crystal  space group  case  theory  remark  result
CaAuCuSi7  P4mm, No. 99  -  ML-r²SCAN  -  shear modulus 37.3 GPa
Fm-3m ScN (100)/P-3m1 CaZn2P2 (0001) interface  -  -  ML-r2SCAN+rVV10  this method failed a lab check  work of separation 0.97 J/m2
BaGeO3  P212121  Sc on Ge's site  ML-r2SCAN with HSE06 band edges  further charges may be stable  acceptor ionization energy (1-/0) 1.72 eV
Ge/Si0.875Ge0.125 on GaAs(001)  -  -  ML-HSE06 with spin–orbit coupling  this method failed a lab check  conduction-band offset (Si0.875Ge0.125 minus Ge) -0.61 eV
Zn2Fe3(2 1 0)  Fdd2, No. 43  -  ML-PBEsol  -  E_surf 2.00 J/m2
LaYNiIr  Amm2, No. 38  -  ML-r²SCAN  -  electron-phonon resistivity at 300 K 30.7 micro-ohm cm
amorphous Zn13Sb7Te80  -  -  ML-r2SCAN+rVV10  a learned potential made the glass  elastic modulus (E) 21.7 GPa
NaLuTi2O6  Pmn21, No. 31  -  ML-r²SCAN  -  ΔE_f -3.33 eV/atom